* Rb10S4Se (I4/m): ML-r2SCAN+rVV10 E_coh with spin-orbit coupling 2.73 eV per atom
* Ba2CuSi4Ag4Bi (R-3m): ML-r2SCAN meta-GGA E_coh with spin-orbit coupling 3.48 eV per atom
* Rb2KTaO4 (C2/c): ML-r2SCAN meta-GGA E_coh with spin-orbit coupling 5.06 eV per atom
* Ba2RhGe (R3m): ML-r2SCAN meta-GGA E_coh with spin-orbit coupling 3.87 eV per atom
* Rb2Sb(IO3)5 (Aem2): ML-r2SCAN meta-GGA E_coh with spin-orbit coupling 2.98 eV per atom
* Co2PdIr9 (P4/mmm): ML-r2SCAN meta-GGA E_coh with spin-orbit coupling 5.87 eV per atom
* HfTa3Ti2Si2 (I-4m2): ML-r2SCAN meta-GGA E_coh with spin-orbit coupling 6.36 eV per atom
* Ba2Pd6InBi (R-3m): ML-r2SCAN meta-GGA E_coh with spin-orbit coupling 3.82 eV per atom
* SrRu3Sn6 (Cmcm): ML-r2SCAN meta-GGA E_coh with spin-orbit coupling 4.11 eV per atom
* Na2LaBiS4 (P2/m): ML-r2SCAN+rVV10 E_coh with spin-orbit coupling 4.03 eV per atom
* MgAu2Sn2 (Pmmn): ML-r2SCAN meta-GGA E_coh with spin-orbit coupling 3.26 eV per atom
* Bi3ScMo2O12 (C2/c): ML-r2SCAN meta-GGA E_coh with spin-orbit coupling 5.04 eV per atom
* SiHg2GeSe2 (P21/m): ML-r2SCAN+rVV10 E_coh with spin-orbit coupling 2.71 eV per atom
* PtCuAu2 (P4mm): ML-r2SCAN meta-GGA E_coh with spin-orbit coupling 4.10 eV per atom
* La4PTe2O (P2/m): ML-r2SCAN+rVV10 E_coh with spin-orbit coupling 5.64 eV per atom
* TaVC (Pnma): ML-r2SCAN meta-GGA E_coh with spin-orbit coupling 7.17 eV per atom
* Ta6Os5Pd (Immm): ML-r2SCAN meta-GGA E_coh with spin-orbit coupling 7.49 eV per atom
* ZrTi4Ir (C2/m): ML-r2SCAN meta-GGA E_coh with spin-orbit coupling 5.51 eV per atom
* Y3Mn2Cu7 (R-3m): ML-r2SCAN meta-GGA E_coh with spin-orbit coupling 4.03 eV per atom
* HfMnZn4 (Cmmm): ML-r2SCAN meta-GGA E_coh with spin-orbit coupling 2.67 eV per atom
* UInGaAg2Pt8 (C2/m): ML-r2SCAN meta-GGA E_coh with spin-orbit coupling 4.87 eV per atom
* Sn3Te3As2Pb3S (I4/mmm): ML-r2SCAN+rVV10 E_coh with spin-orbit coupling 2.87 eV per atom
* Ti5WIr6 (Immm): ML-r2SCAN meta-GGA E_coh with spin-orbit coupling 6.62 eV per atom
* MgCr2Cu3 (P4/mmm): ML-r2SCAN meta-GGA E_coh with spin-orbit coupling 3.33 eV per atom